rhombohedral GaBAs2 (space group R3m), (11-20) facet, from the bulk band edges by ML-r²SCAN -> electron affinity (EA) 3.7 eV
tetragonal AgGaSe2 (space group I-42d), (110) facet, from the bulk band edges by ML-HSE06 -> electron affinity (EA) 4.6 eV
rhombohedral Sb2OS2 (space group R-3m), (0001) facet, from the bulk band edges by ML-r²SCAN+rVV10 -> electron affinity (EA) 4.7 eV
tetragonal CsPdI3 (space group I4/mmm), (101) facet, from the bulk band edges by ML-r²SCAN+rVV10 -> electron affinity (EA) 4.8 eV
Ba3Ca2O5 (space group Cm), (22-1) surface, from the bulk band edges by ML-r²SCAN -> electron affinity (EA) 0.4 eV
Sc11Nb3O24 (space group P1), (-112) surface, from the bulk band edges by ML-r²SCAN -> electron affinity (EA) 3.2 eV
ZnCuF4 (space group I4/mcm), (102) surface, from the bulk band edges by ML-r²SCAN -> electron affinity (EA) 5.4 eV
orthorhombic Ca3Fe2O5 (space group Immm), (001) facet, from the bulk band edges by ML-HSE06 -> electron affinity (EA) 1.0 eV
hexagonal CaAgP (space group P63mc), (11-20) facet, from the bulk band edges by ML-r²SCAN+rVV10 -> electron affinity (EA) 2.8 eV
tetragonal Cd2Nb2O7 (space group I-42d), (001) facet, from the bulk band edges by ML-HSE06 -> electron affinity (EA) 4.2 eV
Li2MnCO4 (space group Pmn21), (110) surface, from the bulk band edges by ML-HSE06 -> electron affinity (EA) 0.6 eV
monoclinic Cu2CS3 (space group Cc), (11-1) facet, from the bulk band edges by ML-r²SCAN -> electron affinity (EA) 4.1 eV
triclinic CaY2Th4Se12 (space group P1), (011) facet, from the bulk band edges by ML-r²SCAN+rVV10 -> electron affinity (EA) 3.8 eV
cubic Sr3N2 (space group Ia-3), (110) facet, from the bulk band edges by ML-HSE06 -> electron affinity (EA) 1.5 eV
Sr2GeS4 (space group Pnma), (010) surface, from the bulk band edges by ML-HSE06 -> electron affinity (EA) 2.1 eV
triclinic Sr14H28CoN2O12 (space group P-1), (011) facet, from the bulk band edges by ML-HSE06 -> electron affinity (EA) 0.7 eV
tetragonal RbZn2InTe4 (space group I-42m), (101) facet, from the bulk band edges by ML-HSE06 -> electron affinity (EA) 3.5 eV
monoclinic Ra2FeO4 (space group P21/c), (010) facet, from the bulk band edges by ML-HSE06 -> electron affinity (EA) 2.1 eV
monoclinic Sr2RuO2Se2 (space group C2/m), (20-1) facet, from the bulk band edges by ML-r²SCAN -> electron affinity (EA) 2.8 eV
monoclinic CaSnTe2 (space group Pm), (10-1) facet, from the bulk band edges by ML-r²SCAN+rVV10 -> electron affinity (EA) 3.5 eV
AgCdGaS3 (space group Cm), (010) surface, from the bulk band edges by ML-r²SCAN -> electron affinity (EA) 4.7 eV
triclinic Hf2TiO5 (space group P-1), (011) facet, from the bulk band edges by ML-HSE06 -> electron affinity (EA) 2.4 eV
orthorhombic Ca3CoN3 (space group Cmcm), (111) facet, from the bulk band edges by ML-HSE06 -> electron affinity (EA) 2.0 eV
orthorhombic La3AlO6 (space group Cmc21), (130) facet, from the bulk band edges by ML-r²SCAN -> electron affinity (EA) 0.1 eV
rhombohedral AgYSe2 (space group R-3m), (0001) facet, from the bulk band edges by ML-r²SCAN -> electron affinity (EA) 3.0 eV
cubic CuF2 (space group Fm-3m), (110) facet, from the bulk band edges by ML-HSE06 -> electron affinity (EA) 4.8 eV
triclinic Ba2BeSbP (space group P1), (001) facet, from the bulk band edges by ML-HSE06 -> electron affinity (EA) 1.5 eV
monoclinic Mg5CdO6 (space group C2/m), (131) facet, from the bulk band edges by ML-HSE06 -> electron affinity (EA) 0.9 eV
rhombohedral KAsF6 (space group R-3), (0001) facet, from the bulk band edges by ML-r²SCAN -> electron affinity (EA) 2.8 eV
monoclinic IrSiSe (space group P21/c), (11-1) facet, from the bulk band edges by ML-r²SCAN -> electron affinity (EA) 4.3 eV
orthorhombic BaAg2Se2 (space group Pnma), (100) facet, from the bulk band edges by ML-HSE06 -> electron affinity (EA) 3.2 eV
tetragonal Ba5P3F (space group I4/mcm), (103) facet, from the bulk band edges by ML-r²SCAN+rVV10 -> electron affinity (EA) 1.2 eV